These calculated values have been blurred a little, so none is exact

monoclinic HfO2 (space group P21/c), Mg on Hf's site next to N on O's site by approximate HSE06 -> transition level above valence band (+1/0) 1.92 eV
wurtzite GaN, nearest-neighbor pair of a Li atom at an interstitial site and In in place of one Ga atom by approximate HSE06 -> binding energy when E_F lies at the valence band's top -0.11 eV